# Learned estimates of DFT results for real and hypothetical materials (not simulated directly)

ML-r2SCAN meta-GGA run on SnGa4Ni4 (P4/nmm, no. 129) finished: resistivity times mean free path along best axis = 9.6 ×10⁻¹⁶ Ω m²
ML-r2SCAN+rVV10 run on MgCu2(110) on tetragonal BaTiO3(110) finished: shortest distance across = 1.92 Å
ML-r2SCAN+rVV10 shifted to the HSE06 gap run on Cs4H6PbI5Br (I4/mcm, no. 140) finished: direct absorption at 589 nm = 0.0 per μm
ML-r2SCAN meta-GGA run on CeThSnGeOs4 (P-3m1, no. 164) finished: hydrostatic bulk modulus = 171 GPa
ML-r2SCAN+rVV10 and r2SCAN run on Ca2AgI5 (C2/c, no. 15) finished: total infrared intensity = 1054 km/mol
ML-r2SCAN meta-GGA run on PbCaTeO6 (P312, no. 149) finished: hole Frohlich coupling = 5.7
ML-r2SCAN + spin-orbit coupling run on Al2SeSBr2 (Cm) finished: r2SCAN gap with the coupling = 3.41 eV
ML-r2SCAN meta-GGA run on ScPd2Cu (P4/mmm) finished: Poisson ratio = 0.325